At the ML-r2SCAN+rVV10 with HSE06 band edges level, a NdPt2(110) (Fd-3m)/ZnSiO3(100) (C2/c) stack (remark: this method failed a lab check; 4f levels left out) shows a Schottky barrier height for electrons of 1.0 eV.
At the ML-r2SCAN+rVV10 with HSE06 band edges level, an YH2(110) (Fm-3m)/MoSe2(0001) (P63/mmc) stack (remark: this method failed a lab check) shows a Schottky barrier height for electrons of 0.4 eV.
According to ML-r2SCAN+rVV10 with HSE06 band edges, a VH2(110) (Fm-3m)/BeP2(11-1) (C2/c) stack (remark: this method failed a lab check) has a Schottky barrier height for electrons of 0.8 eV.
According to ML-r2SCAN+rVV10 with HSE06 band edges, an Ag(111) (Fm-3m)/Zn2PN3(100) (Cmc21) stack (remark: this method failed a lab check) has a Schottky barrier height for electrons of 2.4 eV.
According to ML-r2SCAN+rVV10 with HSE06 band edges, a NiS(11-20) (R3m)/Cu2SiSe3(010) (Cc) stack (remark: this method failed a lab check) has a Schottky barrier height for electrons of 0.9 eV.
According to ML-r2SCAN+rVV10 with HSE06 band edges, a TiN(100) (Fm-3m)/KNbO3(010) (Amm2) stack, lattice match 3 (remark: this method failed a lab check) has a Schottky barrier height for electrons of -0.2 eV.
At the ML-r2SCAN+rVV10 with HSE06 band edges level, a Zr5Te4(110) (I4/m)/AlGaN2(010) (Pmc21) [wurtzite (10-10)] stack, lattice match 3 (remark: this method failed a lab check) shows a Schottky barrier height for electrons of 1.8 eV.
At the ML-r2SCAN+rVV10 with HSE06 band edges level, R32 Ni3S2(10-11) on R3m InGaZnO4(11-20) (remark: this method failed a lab check) shows a Schottky barrier height for electrons of 0.4 eV.
At the ML-r2SCAN+rVV10 with HSE06 band edges level, a Ni3Sn4(001) (C2/m)/InGaZnO4(11-20) (R3m) stack (remark: this method failed a lab check) shows a Schottky barrier height for electrons of 0.2 eV.
According to ML-r2SCAN+rVV10 with HSE06 band edges, a Sr2Nb5O9(001) (P4/mmm)/CaHCl(001) (P4/nmm) stack (remark: this method failed a lab check) has a Schottky barrier height for electrons of 0.5 eV.
At the ML-r2SCAN+rVV10 with HSE06 band edges level, a NbAu2(10-10) (P6/mmm)/TiO2(112) (I41/amd) stack (remark: this method failed a lab check) shows a Schottky barrier height for electrons of 0.2 eV.
At the ML-r2SCAN+rVV10 with HSE06 band edges level, P21/c Pd7Se2(001) on Pm-3m RbGeI3(100) (remark: this method failed a lab check) shows a Schottky barrier height for electrons of 0.8 eV.
At the ML-r2SCAN+rVV10 with HSE06 band edges level, a Nb(110) (Im-3m)/CdF2(110) (Fm-3m) stack (remark: this method failed a lab check) shows a Schottky barrier height for electrons of 0.1 eV.
At the ML-r2SCAN+rVV10 with HSE06 band edges level, a ZrN(100) (Fm-3m)/CdS(110) (F-43m) stack (remark: this method failed a lab check) shows a Schottky barrier height for electrons of 0.1 eV.
According to ML-r2SCAN+rVV10 with HSE06 band edges, a V3B2(100) (P4/mbm)/SrH2(100) (Pnma) stack (remark: this method failed a lab check) has a Schottky barrier height for electrons of 1.1 eV.
At the ML-r2SCAN+rVV10 with HSE06 band edges level, a NbRu(101) (P4/mmm)/Sr3Sn2O7(100) (Cmcm) stack (remark: this method failed a lab check) shows a Schottky barrier height for electrons of -0.2 eV.
According to ML-r2SCAN+rVV10 with HSE06 band edges, a RuO2(100) (P42/mnm)/FeP2(001) (Pnnm) stack (remark: this method failed a lab check) has a Schottky barrier height for electrons of 0.8 eV.
At the ML-r2SCAN+rVV10 with HSE06 band edges level, a TaN(11-20) (P-6m2)/InSe(0001) (P-6m2) stack (remark: this method failed a lab check) shows a Schottky barrier height for electrons of 0.4 eV.
According to ML-r2SCAN+rVV10 with HSE06 band edges, a TaTe4(100) (P4/mcc)/AlSb(100) (F-43m) stack, lattice match 2 (remark: this method failed a lab check) has a Schottky barrier height for electrons of 1.0 eV.
According to ML-r2SCAN+rVV10 with HSE06 band edges, an Ag(111) (Fm-3m)/GdTaO4(001) (P2/c) stack (remark: this method failed a lab check; 4f levels left out) has a Schottky barrier height for electrons of 1.1 eV.
According to ML-r2SCAN+rVV10 with HSE06 band edges, Pm-3m ScPd3(111) on P-3m1 Nd2O2S(0001) (remark: this method failed a lab check; 4f levels left out) has a Schottky barrier height for electrons of 1.3 eV.
At the ML-r2SCAN+rVV10 with HSE06 band edges level, a Ta2N(11-2-1) (P-31m)/ZnS(0001)A (P63mc) [4H polytype] stack (remark: this method failed a lab check) shows a Schottky barrier height for electrons of 1.3 eV.
At the ML-r2SCAN+rVV10 with HSE06 band edges level, a Fe(110) (Im-3m)/MoS2(0001) (P63/mmc) stack (remark: this method failed a lab check) shows a Schottky barrier height for electrons of 0.7 eV.
At the ML-r2SCAN+rVV10 with HSE06 band edges level, a LaPt2(100) (Fd-3m)/CdZnTe2(100) (P-4m2) [zincblende (110)] stack (remark: this method failed a lab check) shows a Schottky barrier height for electrons of 0.6 eV.
At the ML-r2SCAN+rVV10 with HSE06 band edges level, a LaSn3(111) (Pm-3m)/Ho2O2Se(0001) (P-3m1) stack (remark: this method failed a lab check; 4f levels left out) shows a Schottky barrier height for electrons of 1.2 eV.
At the ML-r2SCAN+rVV10 with HSE06 band edges level, a TmMg(100) (Pm-3m)/Cu2ZnGeS4(001) (I-42m) stack (remark: this method failed a lab check; 4f levels left out) shows a Schottky barrier height for electrons of 0.9 eV.
At the ML-r2SCAN+rVV10 with HSE06 band edges level, a SmRh(100) (Pm-3m)/CuInTe2(001) (I-42d) stack (remark: this method failed a lab check; 4f levels left out) shows a Schottky barrier height for electrons of 0.4 eV.
According to ML-r2SCAN+rVV10 with HSE06 band edges, a RuO2(101) (P42/mnm)/BaAl2O4(0001) (P6322) stack (remark: this method failed a lab check) has a Schottky barrier height for electrons of 2.9 eV.
According to ML-r2SCAN+rVV10 with HSE06 band edges, P4/mmm FePd(101) on P-3m1 BaMg2P2(0001), fit 2 (remark: this method failed a lab check) has a Schottky barrier height for electrons of 0.3 eV.
At the ML-r2SCAN+rVV10 with HSE06 band edges level, a NdSb(100) (Fm-3m)/TaRuSb(100) (F-43m) stack (remark: this method failed a lab check; 4f levels left out) shows a Schottky barrier height for electrons of 0.6 eV.
According to ML-r2SCAN+rVV10 with HSE06 band edges, Pnnm CrB4(101) on Fm-3m LiI(100) (remark: this method failed a lab check) has a Schottky barrier height for electrons of 3.3 eV.
At the ML-r2SCAN+rVV10 with HSE06 band edges level, a Pd2Si(0001) (P-62m)/SrZn2As2(0001) (P-3m1) stack (remark: this method failed a lab check) shows a Schottky barrier height for electrons of 0.7 eV.